Predictions of a model fitted to DFT for possibly hypothetical materials

ML-r²SCAN+rVV10, without spin-orbit coupling, over all directions predicts that ordered Mg$_{0.25}$Zn$_{0.75}$S (R3c, rhombohedral) has a mean electron effective mass of 0.229 m_e.
ML-r2SCAN gives La$_{3}$Ga$_{5}$Se$_{12}$ (Ia$\bar{3}$d, cubic) a mean electron effective mass of 0.246 m_e.
ML-r2SCAN gives Sc7UMo9N22 (P1) a mean electron effective mass of 3.2 m_e.
ML-r2SCAN predicts that Cs$_{9}$Os$_{4}$O$_{21}$ (P1, triclinic) has a mean electron effective mass of 19.5 m_e.
ML-r2SCAN predicts that Cs$_{4}$SbP$_{3}$O$_{2}$F$_{20}$ (P1, triclinic) has a mean electron effective mass of 2.62 m_e.
ML-r²SCAN+rVV10 gives C$_{15}$Rb$_{11}$ScF$_{2}$N$_{2}$ (C2/c, monoclinic) a mean electron effective mass of 1.79 m_e.
ML-r2SCAN gives CsSr(BrO2)3 (R3) a mean electron effective mass of 1.94 m_e.
ML-r²SCAN+U gives GdWO4 (P2/c) a mean electron effective mass of 3.1 m_e.
ML-r2SCAN gives Ca$_{5}$Ge$_{2}$Po$_{2}$ (I4$_{1}$/acd, tetragonal) a mean electron effective mass of 1.01 m_e.
ML-r2SCAN predicts that Ho$_{3}$Nb$_{4}$V$_{4}$O$_{21}$ (Pnma, orthorhombic) has a mean electron effective mass of 3.9 m_e.
ML-r2SCAN gives ordered Mg$_{0.5}$Zn$_{0.5}$BeO$_{2}$ (P6$_{3}$mc, hexagonal) a mean electron effective mass of 0.44 m_e.
ML-r²SCAN+rVV10 predicts that Mn$_{16}$P$_{2}$H$_{7}$N$_{4}$F$_{7}$ (P$\bar{1}$, triclinic) has a mean electron effective mass of 1.86 m_e.
ML-r²SCAN+rVV10 predicts that Sr$_{2}$CdSbP (P$\bar{4}$, tetragonal) has a mean electron effective mass of 0.259 m_e.
ML-r2SCAN gives Ba$_{3}$B$_{2}$N$_{4}$ (barium nitridoborate) (Pm$\bar{3}$m, cubic) a mean electron effective mass of 0.57 m_e.
ML-r2SCAN gives SrB$_{5}$O$_{7}$F$_{3}$ (Cmc2$_{1}$, orthorhombic) a mean electron effective mass of 0.63 m_e.
ML-r²SCAN+U predicts that CoP3O9 (Pccn) has a mean electron effective mass of 22.9 m_e.
ML-r2SCAN predicts that Ag$_{2}$CdInF$_{7}$ (Imma, orthorhombic) has a mean electron effective mass of 0.46 m_e.
ML-r²SCAN+U predicts that Ni$_{2}$Se$_{3}$O$_{8}$ (Pmm2, orthorhombic) has a mean electron effective mass of 3.6 m_e.
ML-r²SCAN+U+rVV10 predicts that NpMnTl2VPbBr12 (P-1) has a mean electron effective mass of 13.2 m_e.
ML-r²SCAN+rVV10 gives FrRb$_{3}$Se$_{2}$ (Pmc2$_{1}$, orthorhombic) a mean electron effective mass of 0.28 m_e.
ML-r2SCAN gives Fr2RbAlH6 (Fm-3m) a mean electron effective mass of 0.36 m_e.
ML-r²SCAN+U predicts that CsTa₃Si₂O(AsO₄)₆ (No. 15) has a mean electron effective mass of 3.6 m_e.
ML-r²SCAN+U gives Fe$_{3}$V$_{2}$W(InO$_{4}$)$_{6}$ (R3, rhombohedral) a mean electron effective mass of 6.7 m_e.
ML-r2SCAN gives BaTcH9 (P63/mmc) a mean electron effective mass of 1.24 m_e.
ML-r²SCAN+rVV10 gives Ge$_{15}$H$_{11}$NS$_{3}$ (P$\bar{1}$, triclinic) a mean electron effective mass of 0.59 m_e.
ML-r²SCAN+U predicts that Ca$_{2}$TcTiO$_{6}$ (P2$_{1}$/c, monoclinic) has a mean electron effective mass of 0.86 m_e.
ML-r2SCAN gives Zr$_{2}$FeNiSb$_{2}$ (I$\bar{4}$2d, tetragonal) a mean electron effective mass of 1.13 m_e.
ML-r2SCAN gives Na$_{2}$Sr$_{4}$TlSiS$_{6}$ (Pm, monoclinic) a mean electron effective mass of 0.69 m_e.
ML-r2SCAN gives CsAgC$_{2}$Cl$_{4}$F$_{8}$ (C2/m, monoclinic) a mean electron effective mass of 5.0 m_e.
ML-r2SCAN predicts that LiCdCuF$_{5}$ (P4bm, tetragonal) has a mean electron effective mass of 18.0 m_e.
ML-r2SCAN predicts that AgWSbO6 (P-31c) has a mean electron effective mass of 0.75 m_e.
ML-r2SCAN gives InCoAg₂F₁₂ (#2) a mean electron effective mass of 3.9 m_e.